Within ML-r2SCAN+rVV10 with HSE06 band edges, 1L InSe in contact with PdBi₂ (remark: this method failed a lab check) is found to have an electron Schottky barrier of 0.08 eV. Within ML-r2SCAN+rVV10 with HSE06 band edges, 1L BiOCl in contact with ZrSiTe (remark: this method failed a lab check) is found to have an electron Schottky barrier of 0.21 eV. 1L MoSe₂ in contact with ZrN(100) was studied in ML-r2SCAN+rVV10 with HSE06 band edges (remark: this method failed a lab check), where its electron Schottky barrier equals 0.33 eV. Within ML-r2SCAN+rVV10 with HSE06 band edges, monolayer h-BN on Td-WTe2 (remark: this method failed a lab check) is found to have an electron Schottky barrier of 3.49 eV. monolayer GeSe on Cu3Au(111) was studied in ML-r2SCAN+rVV10 with HSE06 band edges (remark: this method failed a lab check), where its electron Schottky barrier equals 1.00 eV. Within ML-r2SCAN+rVV10 with HSE06 band edges, 1L MoTe₂ in contact with CoSi₂(110) (remark: this method failed a lab check) is found to have an electron Schottky barrier of 0.57 eV. Within ML-r2SCAN+rVV10 with HSE06 band edges, 1L MoSSe (S side down) in contact with ZrSiS (remark: this method failed a lab check) is found to have an electron Schottky barrier of 0.55 eV. monolayer ZrSe3 on Au(111) was studied in ML-r2SCAN+rVV10 with HSE06 band edges (remark: this method failed a lab check), where its electron Schottky barrier equals 0.34 eV. Within ML-r2SCAN+rVV10 with HSE06 band edges, monolayer SnSe2 on TiC(100) (remark: this method failed a lab check) is found to have an electron Schottky barrier of 0.08 eV. Within ML-r2SCAN+rVV10 with HSE06 band edges, 1L WSi₂N₄ in contact with MoSi₂(110) (remark: this method failed a lab check) is found to have an electron Schottky barrier of 0.83 eV. 1L SnSe₂ in contact with Ag(111) was studied in ML-r2SCAN+rVV10 with HSE06 band edges (remark: this method failed a lab check), where its electron Schottky barrier equals 0.00 eV. Within ML-r2SCAN+rVV10 with HSE06 band edges, 1L Bi₂Te₃ in contact with TaN(110) (remark: this method failed a lab check) is found to have an electron Schottky barrier of -0.68 eV. Within ML-r2SCAN+rVV10 with HSE06 band edges, 1L MoSi₂N₄ in contact with Pd(111) (remark: this method failed a lab check) is found to have an electron Schottky barrier of 0.70 eV. Within ML-r2SCAN+rVV10 with HSE06 band edges, 1L GeSe in contact with graphite (remark: this method failed a lab check) is found to have an electron Schottky barrier of 1.40 eV. 1L HfS₂ in contact with Mg(101̄0) was studied in ML-r2SCAN+rVV10 with HSE06 band edges (remark: this method failed a lab check), where its electron Schottky barrier equals 0.25 eV. Within ML-r2SCAN+rVV10 with HSE06 band edges, 1L GaS in contact with CoSi₂(111) (remark: this method failed a lab check) is found to have an electron Schottky barrier of 1.58 eV.